- rhombohedral Ti₄Co (R3̄m): ML-r²SCAN bulk modulus 122 GPa
- monoclinic SrGa₂As₂ (P2/m), interstitial H, in the growth environment that most promotes this defect: ML-r2SCAN with HSE06 band edges (remark: further charges may be stable) formation energy with Fermi level in mid gap 1.39 eV
- tetragonal InGaFeTe₄ (I4̄2d): ML-r2SCAN+rVV10 (remark: without LO-TO splitting) highest zone-center phonon frequency 217 cm-1
- Fm3̄m Ni(110)/Pnna GeAsSe(001): ML-r2SCAN+rVV10 (remark: this method failed a lab check) work of separation 2.08 J/m²
- rhombohedral Ba₆SrZr(BO₃)₆ (R3̄), N at the O position: ML-HSE06 (remark: further charges may be stable) transition level above valence band (+1/0) 0.79 eV
- triclinic C₈H₁₂BiCu₂I₅N₄ (P1̄): ML-r2SCAN+rVV10 predicted band gap 1.88 eV
- ZnMoN2 (P63/mmc), N vacancy: ML-r2SCAN with HSE06 band edges (remark: further charges may be stable) transition level above valence band (+1/0) 0.32 eV
- I in the Ru matrix (T = 400 K): ML-r²SCAN free energy of segregation to grain boundaries -1.48 eV
- orthorhombic Mg₃Au₃Ga (Cmmm), (021) face: ML-LDA surface energy 1.04 J/m2
- Pt3Sn(111) on Si-ended Ti3SiC2(0001) (312 MAX structure): ML-r2SCAN+rVV10 (remark: this method failed a lab check) work of separation 3.35 J/m²
- Lu2O3 (Pnma), (011) surface, from the bulk band edges: ML-HSE06 ionization energy 6.46 eV
- cubic BaSrMgWO₆ (F4̄3m), (100) face: ML-GGA-PBEsol surface energy 1.20 J/m2
- tetragonal Na₇CrN₄ (P4₂/nmc): ML-r²SCAN predicted band gap 0.00 eV
- triclinic Cs₄NiP₂S₈ (P1̄): ML-r2SCAN+rVV10 shear modulus 7.4 GPa
- Rh(001)/Y₂SiO₅(1̄11) (X2 oxyorthosilicate type) interface: ML-r2SCAN+rVV10 with HSE06 band edges electron barrier 3.35 eV
- amorphous As27Sb48Te25: ML-r2SCAN+rVV10 (remark: a learned potential made the glass) density 5.86 g/cm³
- monoclinic LiBiW₂O₈ (C2/m), (110) face: ML-r²SCAN ionization energy 7.60 eV
- monoclinic Y₂CdCO₆ (C2/m), (111) face, from the bulk band edges: ML-r2SCAN+U ionization energy 6.29 eV
- C5H5F5O2Zn (P-1): ML-r2SCAN+rVV10 hole mass 8.9 m_e
- Mn in the Al matrix (T = 400 K): ML-r²SCAN free energy of segregation to grain boundaries -0.10 eV
- KTaO₃/LaLu₀.₇₅Al₀.₂₅O₃, (001) orientation, at the in-plane lattice constant of SrGeO₃: an ML model of a dielectric-dependent hybrid + SOC (remark: this method failed a lab check) hole barrier from the first layer into the second -0.84 eV
- amorphous Al39B27Ge22Si12 oxide: ML-r2SCAN+rVV10 (remark: a learned potential made the glass) density 2.92 g/cm³
- 1L SnO/Rh(111): ML-r2SCAN+rVV10 with HSE06 band edges (remark: this method failed a lab check) electron barrier 1.81 eV
- trigonal AgSn₂(PO₄)₃ (P3): ML-r²SCAN static dielectric constant 8.2